# A fitted model's guesses (not first-principles results)

1. CuBS2 [I-42d], interstitial As, in the growth that favours it most: ML-r2SCAN with HSE06 band edges (remark: further charges may be stable) defect formation energy E^f for a mid-gap Fermi level 5.4 eV
2. RbTl12 [R-3]: ML-r²SCAN predicted energy band gap 0.0 eV
3. Al0.25Ga0.75As0.75Sb0.25/Al0.8125In0.1875As heterojunction, strained to GaAs (001): ML-HSE06 + spin-orbit coupling (remark: this method failed a lab check) valence band offset (Al0.25Ga0.75As0.75Sb0.25 relative to In0.1875Al0.8125As) 0.7 eV
4. Sc4Ir6O19 [P-4m2], (001) surface: ML-r²SCAN surface formation energy 1.3 J/m^2